Crystal  Space group  Theory  Static dielectric constant
Pr$_{4}$NTe$_{3}$Cl$_{3}$  #186  ML-DFT-r2SCAN  16.1